Machine-learning estimates for materials that may not exist (not simulated directly).

La$_{6}$WP$_{2}$Se$_{3}$ (space group C2/m) | ML-r²SCAN+rVV10 | interband part of Im ε(ω) at a photon energy of 0.75 eV 19.2